Calculated results with some random noise added

Compound & Symmetry & System & Method & Result \\
\hline
cubic indium oxide & - & O$_{i}$-O$_{i}$ pair & approximate HSE06 & binding energy E$_{b}$ (> 0 is attractive) for (O$_{i}$–O$_{i}$) (q = -2) from O$_{i}$ (q = -2) + O$_{i}$ (q = 0) 0.23 eV \\
hafnium silicate & I4$_{1}$/amd, No. 141 & V$_{Hf}$-Si$_{Hf}$ pair & approximate HSE06 & binding energy E$_{b}$ (> 0 is attractive) for neutral defects 2.13 eV \\